Machine-learning estimates, not calculations

ML-estimated r2SCAN+rVV10 gives a hexagonal Hf(101̄0)/cubic Co₂MnSi(111) stack a W_sep of 4.6 J m-2.

ML-estimated r2SCAN+rVV10 gives I-4 Cu2ZnSnS4(100) on Fm-3m Ar(110) a W_sep of 0.16 J m-2.

ML-estimated r2SCAN+rVV10 gives a cubic TaN(100)/tetragonal Ta₂B(101) stack a W_sep of 3.73 J m-2.

ML-estimated r2SCAN+rVV10 predicts that a tetragonal TiAl(001)/CrB-type NiB(111) stack has a W_sep of 4.88 J m-2.

ML-estimated r2SCAN+rVV10 gives a hexagonal Sm(0001)/stannite-type Cu₂CdSnTe₄(001) stack (remark: this method failed a lab check: work of separation) a W_sep of 1.98 J m-2.

ML-estimated r2SCAN+rVV10 gives a cubic PbSe(100)/tetragonal BiOBr(001) stack a W_sep of 0.28 J m-2.

ML-estimated r2SCAN+rVV10 predicts that a NaCl-type TbAs(100)/hexagonal Re(0001) stack has a W_sep of 2.52 J m-2.

ML-estimated r2SCAN+rVV10 predicts that a trigonal Ta₂C(0001)/CsCl-type TiRe(110) stack has a W_sep of 6.01 J m-2.